Please note that all values here are machine-learned estimates of the indicated method's results, not actual calculations or measurements. Some random noise has been added.

In this work, the relaxed separation work for Au(111) bonded to Ti-ended aluminium diboride-type TiB2(0001) with 12.6 S atoms per square nanometre in between (remark: not checked against measurements) at the ML-r²SCAN level is 0.8 J/m^2.
Our ML-HSE06 estimate of the association energy for neutral pair from neutral constituents (positive means attraction) for a defect pair of an interstitial cobalt atom and an interstitial hydrogen atom in cubic ZnS is 2.7 eV.
In the ML-HSE06 description of a complex of Cu incorporated on the Ga sublattice and Ca incorporated on the Ga sublattice in wurtzite gallium mononitride, the E_bind (neutral pair from neutral constituents, energy released on pairing) is about 0.43 eV.
For the pairing energy (neutral defects, positive if bound) of H on Si's site next to interstitial Al in zinc-blende SiGe (F-43m, an ordered alloy), ML-HSE06 yields 4.46 eV.
The ML-HSE06 number for the binding energy E_b (> 0 is attractive) for neutral defects of an oxygen divacancy (V(O)–V(O)) in cuprite copper(I) oxide is 0.4 eV.
For reference, the ML-r²SCAN+rVV10 relaxed work of separation (cost per unit area of detaching the film, with the impurity on the more favourable face) for the interface between Pb(001) and ζ-Fe2N-type Mo2C(111) containing 4.8 C atoms per square nanometre (remark: this method has passed no lab check, and failed one on pairs that react) is about 1.5 J/m^2.
Within the ML-r²SCAN approximation, the solute segregation energy (energy with the dopant at its preferred interface site less that with it in the semiconductor) for substitutional Bi at the plane of contact between TiIr and Si(110) (remark: an idealized interface) takes the value -1.0 eV.
For the vacancy-centred B3V cluster in elemental silicon-I, ML-HSE06 gives the total complex binding energy (summed formation energies of the neutral constituents minus that of the neutral cluster) as 1.7 eV.
The value we adopt for the ML-r²SCAN separation energy per unit area (after relaxation, impurity kept on the side that minimizes the energy) of the Cd(0001)/ZrO2(111) (baddeleyite type) junction incorporating C at 1.06 monolayer coverage (remark: not checked against measurements) is about 0.5 J/m^2.
In ML-r²SCAN, the relaxed separation work (lower of the values for leaving the impurity on the film or on the substrate) associated with a film of Au(001) on In2O3(110) (bixbyite type) with 2.8e14 atoms/cm² of B at the interface (remark: not checked against measurements) is about 0.42 J/m^2.
In the ML-HSE06 description of the ruthenium–carbon complex (Ru_i–C_i) in 3C-SiC, the binding energy of the complex (neutral defects, positive means attraction) is 1.3 eV.
ML-HSE06 predicts the total vacancy-dopant binding energy for a single GaSbV defect in diamond cubic Si (Fd-3m) (remark: all defects neutral) to be 3.26 eV.
ML-HSE06 predicts the E_bind (neutral pair from neutral constituents, positive = bound) for a vacant Si site neighboring Sb on the Si site in 3C-silicon carbide to be 2.0 eV.
The segregation energy per atom (most stable interface position minus a position inside the semiconductor) for one Mn atom in an interstitial position at the Ir2Si (Co2Si type)/Ge(001) interface (remark: an idealized interface), according to ML-r²SCAN, is about -2.68 eV.
Our ML-HSE06 estimate of the binding energy E_b (neutral defects, isolated defects minus complex) for a vanadium interstitial adjacent to a Fe interstitial in Ge is about 2.26 eV.
Within ML-HSE06, the sequential binding energy (energy with which the preformed neutral cluster holds one further neutral interstitial) for germanium (Ge) containing a single W interstitial attached to the Zn2V cluster comes to 2.4 eV.
We consider Sb on the In site next to Cu on the In site (SbIn–CuIn) in bixbyite In2O3 (Ia-3), for which the ML-HSE06 pairing energy (neutral pair from neutral constituents, energy cost of separating the pair) is 2.5 eV.
The ML-HSE06 functional places the pairing energy (neutral defects, positive means attraction) for a pair made of a substitutional Co impurity at the Si site and a substitutional As impurity at the C site in 4H-silicon carbide at about 3.7 eV.
